ML estimates for possibly hypothetical materials (not simulated directly).

## β-Ga2O3/β-Al0.75In0.5Ga0.75O3 heterojunction on β-AlGaO3(001)
an ML model of a dielectric-dependent hybrid + SOC results
remark: this method failed a lab check
VBO (β-Ga2O3 − β-Al0.75In0.5Ga0.75O3): -0.2 eV

## LaAl0.25Sc0.75O3/PbSnO3 on Ba0.5Pb0.5ZrO3(001)
an ML model of a dielectric-dependent hybrid + SOC results
remark: this method failed a lab check
VBO (LaAl0.25Sc0.75O3 − PbSnO3): -0.4 eV

## β-Al1.5In0.25Ga0.25O3/β-Al0.5In0.25Ga1.25O3 on β-In0.25Ga1.75O3(001)
an ML model of a dielectric-dependent hybrid + SOC results
remark: this method failed a lab check
VBO (β-Al1.5In0.25Ga0.25O3 − β-Al0.5In0.25Ga1.25O3): -0.3 eV

## β-Ga1.75In0.25O3/β-AlGa0.75In0.25O3 heterojunction on β-Ga2O3(010)
an ML model of a dielectric-dependent hybrid + SOC results
remark: this method failed a lab check
VBO (β-In0.25Ga1.75O3 − β-AlIn0.25Ga0.75O3): 0.0 eV

## NaNbO3/AgTaO3 on K0.5Na0.5TaO3(001)
an ML model of a dielectric-dependent hybrid + SOC results
remark: this method failed a lab check
VBO (NaNbO3 − AgTaO3): -0.5 eV

## PbSnO3/Sr0.5Pb0.5Sn0.75Ge0.25O3 heterojunction on SrTiO3(001)
an ML model of a dielectric-dependent hybrid + SOC results
remark: this method failed a lab check
VBO (PbSnO3 − Sr0.5Pb0.5Sn0.75Ge0.25O3): 0.0 eV

## PbTiO3/SrSn0.25Hf0.75O3 heterojunction on NdScO3(001)
an ML model of a dielectric-dependent hybrid + SOC results
remark: this method failed a lab check
VBO (PbTiO3 − SrHf0.75Sn0.25O3): 1.7 eV

## CaZrO3/SrHfO3 heterojunction on Ba0.5Sr0.5Zr0.75Sn0.25O3(001)
an ML model of a dielectric-dependent hybrid + SOC results
remark: this method failed a lab check
VBO (CaZrO3 − SrHfO3): 0.1 eV

## PbZrO3/AgNbO3 heterojunction on AgNbO3(001)
an ML model of a dielectric-dependent hybrid + SOC results
remark: this method failed a lab check
VBO (PbZrO3 − AgNbO3): 0.1 eV

## Y0.5Bi0.5Al0.25In0.75O3/KNbO3 heterojunction on KTaO3(001)
an ML model of a dielectric-dependent hybrid + SOC results
remark: this method failed a lab check
VBO (Y0.5Bi0.5Al0.25In0.75O3 − KNbO3): 0.8 eV

## CaHf0.75Sn0.25O3/LaAl0.5Y0.5O3 on Sr0.5Ca0.5Zr0.75Ti0.25O3(001)
an ML model of a dielectric-dependent hybrid + SOC results
remark: this method failed a lab check
VBO (CaHf0.75Sn0.25O3 − LaAl0.5Y0.5O3): -0.5 eV

## BaZrO3/Ba0.5Ca0.5Zr0.25Hf0.75O3 heterojunction on KTaO3(001)
an ML model of a dielectric-dependent hybrid + SOC results
remark: this method failed a lab check
VBO (BaZrO3 − Ba0.5Ca0.5Zr0.25Hf0.75O3): 0.1 eV

## BaSnO3/BiGaO3 on SrTiO3(001)
an ML model of a dielectric-dependent hybrid + SOC results
remark: this method failed a lab check
VBO (BaSnO3 − BiGaO3): -1.6 eV

## β-Ga0.75Al1.25O3/β-Ga1.5Al0.5O3 heterojunction on β-Al0.25In0.5Ga1.25O3(010)
an ML model of a dielectric-dependent hybrid + SOC results
remark: this method failed a lab check
VBO (β-Al1.25Ga0.75O3 − β-Al0.5Ga1.5O3): -0.1 eV

## CaSnO3/AgSbO3 heterojunction on SrTiO3(001)
an ML model of a dielectric-dependent hybrid + SOC results
remark: this method failed a lab check
VBO (CaSnO3 − AgSbO3): -1.4 eV

## SrGeO3/BiGaO3 heterojunction on PbZr0.25Ge0.75O3(001)
an ML model of a dielectric-dependent hybrid + SOC results
remark: this method failed a lab check
VBO (SrGeO3 − BiGaO3): -0.9 eV

## NaSb0.75Ta0.25O3/CaGeTe3 heterojunction on BiIn0.5Y0.5O3(001)
an ML model of a dielectric-dependent hybrid + SOC results
remark: this method failed a lab check
VBO (NaTa0.25Sb0.75O3 − CaGeTe3): -0.7 eV

## AgNbO3/AgSbO3 on AgTa0.25Sb0.75O3(001)
an ML model of a dielectric-dependent hybrid + SOC results
remark: this method failed a lab check
VBO (AgNbO3 − AgSbO3): 0.2 eV

## β-Ga1.25Al0.75O3/β-Al0.25In0.25Ga1.5O3 heterojunction on β-AlGaO3(010)
an ML model of a dielectric-dependent hybrid + SOC results
remark: this method failed a lab check
VBO (β-Al0.75Ga1.25O3 − β-Al0.25In0.25Ga1.5O3): 0.0 eV

## KSb0.5Ta0.5O3/NaSbO3 heterojunction on SrTiO3(001)
an ML model of a dielectric-dependent hybrid + SOC results
remark: this method failed a lab check
VBO (KTa0.5Sb0.5O3 − NaSbO3): 0.1 eV

## Ag0.5K0.5NbO3/KTaO3 heterojunction on PbHfO3(001)
an ML model of a dielectric-dependent hybrid + SOC results
remark: this method failed a lab check
VBO (K0.5Ag0.5NbO3 − KTaO3): 0.4 eV

## Ag0.5K0.5TaO3/AgSbO3 heterojunction on LaAlO3(001)
an ML model of a dielectric-dependent hybrid + SOC results
remark: this method failed a lab check
VBO (K0.5Ag0.5TaO3 − AgSbO3): -0.2 eV

## AgNbO3/LaGaO3 on CaZr0.5Ge0.5O3(001)
an ML model of a dielectric-dependent hybrid + SOC results
remark: this method failed a lab check
VBO (AgNbO3 − LaGaO3): 1.1 eV

## Y0.5La0.5ScO3/YLu0.25Ga0.75O3 heterojunction on La0.5Y0.5AlO3(001)
an ML model of a dielectric-dependent hybrid + SOC results
remark: this method failed a lab check
VBO (La0.5Y0.5ScO3 − YGa0.75Lu0.25O3): 0.1 eV